Estimates from a network trained on simulations for real and hypothetical materials (not simulated directly).

At the ML-r²SCAN level, the (101) surface of TiVB2 (Amm2) shows a surface energy per unit area of 3.4 J m⁻².